According to ML-r²SCAN+rVV10, amorphous germanium-tellurium-selenium (21 at.% Ge, 69 at.% Te and 10 at.% Se) (remark: a learned potential made the glass) has a formation energy per atom (E_form) of 0.0 eV per atom. At the ML-r²SCAN+rVV10 level, amorphous germanium-selenium-sulfur (34 at.% Ge, 54 at.% Se and 12 at.% S) (remark: a learned potential made the glass) shows a formation energy per atom (E_form) of -0.2 eV per atom. According to ML-r²SCAN+rVV10, amorphous In41Ge32Si27 oxide (remark: a learned potential made the glass) has a formation energy per atom (E_form) of -2.1 eV per atom. At the ML-r²SCAN+rVV10 level, a-Si21.3Hf12O66.7 (remark: a learned potential made the glass) shows a formation energy per atom (E_form) of -3.2 eV per atom.